Estimates, from a fitted model

For each compound: ML-estimated band gap [eV]; ML-estimated bulk modulus B [GPa]; ML-estimated modulus of elasticity [GPa]; ML-estimated thermal conductivity λ [W/(m K)]
Li2FeC 0.92, 63, 100, 7.1
K0.96Li0.04EuSiS4 [P21, #4] 1.70, 29.3, 36, 1.4
ScCu0.94Ba0.06Ca0.05O2 3.68, 142, 130, 3.5
Rb2NaNbS4 3.04, 18.2, 20, 0.9
Ta0.9SnCu0.1Ir 1.20, 179, 180, 4.6
Rb2TiV6O18 2.24, 52, 71, 1.7
CrBa5O8 [P21/c] 1.80, 67, 73, 1.2
Sr2Ni0.8Cu0.2TeO6 3.17, 135, 130, 2.8